ML-DFT-HSE06 predicts that triclinic Er₂Ge₄O₁₁ (space group P1̄) (remark: 4f levels left out) has an estimated energy band gap of 5.1 eV.
ML-DFT-HSE06 predicts that AgAs(SO4)2 (space group R-3) has an estimated energy band gap of 5.0 eV.
ML-DFT-HSE06 gives trigonal NdU₂O₆ (space group P3̄m1) (remark: 4f levels left out) an estimated energy band gap of 1.3 eV.
ML-HSEsol predicts that BaMg16Cd15Te32 (space group F222) has an estimated energy band gap of 2.2 eV.
ML-DFT-HSE06 predicts that triclinic Th₃TiGa₆Co₂Sn (space group P1̄) has an estimated energy band gap of 0.0 eV.
ML-GW (G0W0@HSE06) predicts that tetragonal CaNi₂SiP (space group I4mm) has an estimated energy band gap of 0.2 eV.
ML-DFT-HSE06 gives hexagonal ScTa₃O₆ (space group P6₃/mcm) an estimated energy band gap of 1.8 eV.
ML-HSE06+D3 predicts that Nb8ZnTe2Se4 (space group I-4) has an estimated energy band gap of 0.0 eV.
ML-DFT-HSE06 predicts that Mn7Fe8NiRu16 (space group Pmm2) has an estimated energy band gap of 0.0 eV.
ML-G0W0 with spin-orbit coupling predicts that Sr5Sn2As6 (space group Pbam) has an estimated energy band gap of 0.8 eV.
ML-DFT-HSE06 predicts that MoS7F48 (space group I222) has an estimated energy band gap of 4.8 eV.
ML-DFT-HSE06 predicts that TiP3O9 (space group Cc) has an estimated energy band gap of 3.1 eV.
ML-DFT-HSE06 gives rhombohedral B₅Eu₃O₈ (space group R3̄m) an estimated energy band gap of 1.4 eV.
ML-HSE06+D3 predicts that Nd2Hf2Mg6O13 (space group Imma) (remark: 4f levels left out) has an estimated energy band gap of 5.4 eV.
ML-DFT-HSE06 gives monoclinic SrAgInSe₃ (space group P2₁) an estimated energy band gap of 1.7 eV.
ML-GW (G0W0@r2SCAN) gives orthorhombic Pb₂COTe (space group Cccm) an estimated energy band gap of 1.4 eV.